| crystal | symmetry | method | predicted band-gap energy [eV] |
|---|---|---|---|
| Sn4 W3 Y2 | #14 | ML-DFT-r2SCAN | 0.00 |